Surrogate-model predictions for real and hypothetical materials (not simulated directly):

When NaDyTe2PbS (space group P2/m) is calculated with ML-r2SCAN+rVV10 (remark: 4f levels left out), the estimated band gap Eg is 1.52 eV.
We ran ML-DFT (r2SCAN) on the (110) surface of CdZrF6 (space group Fm-3m) and found that its surface formation energy is 0.48 J m⁻².